Estimated by a model fitted to DFT

α-aluminium oxide (#167), (Fe<sub>Al</sub>–H<sub>i</sub>) defect complex / surrogate HSE06 (remark: shallow levels aren't counted) / (0/2−) thermodynamic transition level above the valence band edge: 5.92 eV